Estimates, from a fitted model

For each compound: ML-estimated longitudinal velocity [km/s]; ML-estimated enthalpy of formation [eV/atom]; ML-estimated highest optical phonon frequency [cm^-1]; ML-estimated volume per atom [Å³]
Cu2Ga0.15Ge0.85Se3 | 3.6 -0.32 288 21.7
AlSiSe3 | 3.7 -0.78 569 23.2
ZnBe2As2 | 5.5 -0.28 502 15.70
ZnGeC2N4 | 5.1 0.06 1947 15.10
Ba0.42Ni4Sb9.09Sn2.91 | 4.2 -0.26 218 23.1
Ge0.92As0.08C1.017B0.015 | 7.9 0.19 887 12.60
Mg0.0479Sc0.9101Nb0.112Al0.93 | 6.8 -0.48 360 19.58
Cu2SiO4 (R-3, no. 148) | 6.3 -1.8 965 10.75